| compound | functional | remark | Young's modulus [GPa] |
|---|---|---|---|
| amorphous TeSrInOx (Te:Sr:In = 62:21:17) | ML-r²SCAN+rVV10 | a learned potential made the glass | 44.7 |
| amorphous Ge–Si–Se (15 at.% Ge, 11 at.% Si and 74 at.% Se) | ML-r²SCAN+rVV10 | a learned potential made the glass | 12.3 |
| amorphous Ba-Al-O-N (cation ratio Ba:Al = 54:46, N/(N+O) = 0.18) | ML-r²SCAN+rVV10 | a learned potential made the glass | 62 |
| amorphous Al63Lu18Hf13Si6 oxide | ML-r²SCAN+rVV10 | a learned potential made the glass | 136 |
| amorphous Ge–Te–S (58 at.% Ge, 32 at.% Te and 10 at.% S) | ML-r²SCAN+rVV10 | a learned potential made the glass | 38.1 |
| amorphous TeAlGeOx (Te:Al:Ge = 81:13:6) | ML-r²SCAN+rVV10 | a learned potential made the glass | 48.3 |
| amorphous BTiOx (B:Ti = 80:20) | ML-r²SCAN+rVV10 | a learned potential made the glass | 42.0 |
| amorphous Fe–Sc–Na–Si (67 at.% Fe, 14 at.% Sc, 10 at.% Na and 9 at.% Si) | ML-r2SCAN | a learned potential made the glass; the modulus is about 15% above a fully relaxed glass's | 88 |
| amorphous ZnAlOx (Zn:Al = 89:11) | ML-r²SCAN+rVV10 | a learned potential made the glass | 90 |
| amorphous SiCaAlOx (Si:Ca:Al = 47:30:23) | ML-r²SCAN+rVV10 | a learned potential made the glass | 77 |
| amorphous Ge–Sb–B–Se (14 at.% Ge, 38 at.% Sb, 23 at.% B and 25 at.% Se) | ML-r²SCAN+rVV10 | a learned potential made the glass | 40.6 |
| amorphous HfAlBaOx (Hf:Al:Ba = 49:34:17) | ML-r²SCAN+rVV10 | a learned potential made the glass | 109 |
| amorphous Al–In–As (53 at.% Al, 17 at.% In and 30 at.% As) | ML-r²SCAN+rVV10 | a learned potential made the glass | 68 |
| amorphous Co–B–P (76 at.% Co, 19 at.% B and 5 at.% P) | ML-r2SCAN | a learned potential made the glass; the modulus is about 15% above a fully relaxed glass's | 178 |
| amorphous P–Te–H (21 at.% P, 51 at.% Te and 28 at.% H) | ML-r²SCAN+rVV10 | a learned potential made the glass | 22.0 |
| amorphous K–Sb–Te–Se (7 at.% K, 8 at.% Sb, 79 at.% Te and 6 at.% Se) | ML-r²SCAN+rVV10 | a learned potential made the glass | 19.6 |